Predictions of a model fitted to DFT (not calculations).

We ran ML-r2SCAN with HSE06 band edges on zirconium nitride in contact with AlGaN2(000-1) (remark: this method failed a lab check) and found that its n-type Schottky barrier height is 1.71 eV.
When nickel in contact with F-terminated diamond(001) is calculated with ML-r2SCAN with HSE06 band edges (remark: this method failed a lab check), the n-type Schottky barrier height is 1.54 eV.
When Rh3Te2 in contact with germanium(111) is calculated with ML-r2SCAN with HSE06 band edges (remark: this method failed a lab check), the n-type Schottky barrier height is 0.67 eV.
When RuSb in contact with diamond(001) is calculated with ML-r2SCAN with HSE06 band edges (remark: this method failed a lab check), the n-type Schottky barrier height is 4.47 eV.
We ran ML-r2SCAN with HSE06 band edges on Hf2Cu in contact with gallium nitride (10-10) (remark: this method failed a lab check) and found that its n-type Schottky barrier height is 0.62 eV.
We ran ML-r2SCAN with HSE06 band edges on tin triphosphide in contact with silicon(110) (remark: this method failed a lab check) and found that its n-type Schottky barrier height is 0.31 eV.
We ran ML-r2SCAN with HSE06 band edges on Re on 3C-SiC(110) (remark: this method failed a lab check) and found that its n-type Schottky barrier height is 0.53 eV.
When Sc2Pt in contact with AlGaN2(000-1) is calculated with ML-r2SCAN with HSE06 band edges (remark: this method failed a lab check), the n-type Schottky barrier height is 1.59 eV.
When TiPdGe in contact with β-Ga2O3(100) is calculated with ML-r2SCAN with HSE06 band edges (remark: this method failed a lab check), the n-type Schottky barrier height is 0.20 eV.
When PdBi2 on GaAs(110) is calculated with ML-r2SCAN with HSE06 band edges (remark: this method failed a lab check), the n-type Schottky barrier height is 0.72 eV.
We ran ML-r2SCAN with HSE06 band edges on Mg2La in contact with diamond(110) (remark: this method failed a lab check) and found that its n-type Schottky barrier height is 4.18 eV.
When CoPt in contact with gallium phosphide (001) is calculated with ML-r2SCAN with HSE06 band edges (remark: this method failed a lab check), the n-type Schottky barrier height is 1.25 eV.
We ran ML-r2SCAN with HSE06 band edges on VNi2Ga in contact with diamond(001) (remark: this method failed a lab check) and found that its n-type Schottky barrier height is 4.12 eV.
When VPd2 on Ga2AsP(001) is calculated with ML-r2SCAN with HSE06 band edges (remark: this method failed a lab check), the n-type Schottky barrier height is 1.10 eV.
We ran ML-r2SCAN with HSE06 band edges on ScRh3 in contact with InGaAs2(110) (remark: this method failed a lab check) and found that its n-type Schottky barrier height is -0.13 eV.
We ran ML-r2SCAN with HSE06 band edges on Pd2B in contact with indium phosphide (001) (remark: this method failed a lab check) and found that its n-type Schottky barrier height is 0.40 eV.